# Predictions of a model fitted to DFT for known or invented materials (not simulated directly)

We ran ML-r2SCAN+rVV10 with HSE06 band edges on an AlTi4N3(0001) (P63/mmc) contact on SiGe(110) (F-43m) (remark: this method failed a lab check) and found that its electron barrier is 0.6 eV.